Surrogate-model predictions

ML-estimated r²SCAN+rVV10 predicts that P21/c Pt5Se4 (001) on a Fm-3m BaS (100) substrate (remark: this method failed a lab check: work of separation) has an ideal work of separation of 0.8 J/m².

ML-estimated r²SCAN+rVV10 gives P4/nmm TaMoN (001) on a Fm-3m K2SnCl6 (100) substrate (remark: this method failed a lab check: work of separation) an ideal work of separation of 0.4 J/m².

ML-estimated r²SCAN+rVV10 predicts that Fm-3m Ni (100) on a P4132 Nb3Al2C (100) substrate has an ideal work of separation of 4.4 J/m².

ML-estimated r²SCAN+rVV10 predicts that Fd-3m LaRu2 (100) on a Fm-3m TbN (100) substrate (remark: this method failed a lab check: work of separation) has an ideal work of separation of 2.2 J/m².

ML-estimated r²SCAN+rVV10 predicts that Cmcm YGe(111) on P63/mmc Mg(0001) has an ideal work of separation of 1.3 J/m².

ML-estimated r²SCAN+rVV10 gives Fm-3m Cu (110) on an Ia-3 Mg3P2 (110) substrate (remark: this method failed a lab check: work of separation) an ideal work of separation of 1.9 J/m².

ML-estimated r²SCAN+rVV10 predicts that P4/mbm Nb3Si2 (110) on a P63/mmc RhTe (10-10) substrate has an ideal work of separation of 3 J/m².

ML-estimated r²SCAN+rVV10 gives Si-terminated X1 oxyorthosilicate-type La2SiO5 (010) with a Pt (111) overlayer (remark: this method failed a lab check: a work of adhesion's change between two substrates) an ideal work of separation of 1 J/m².